Machine-learning estimates for possibly hypothetical materials:

| crystal | symmetry | theory | result |
|---|---|---|---|
| Ru1 Sc6 Ti1 | I4/mmm, No. 139 | ML-r²SCAN | predicted band gap 0.0 eV |
| zirconium oxycarbonate (ZrO(CO3)) | P2_1/c, No. 14 | ML-r²SCAN | electron effective mass 2.0 m_0 |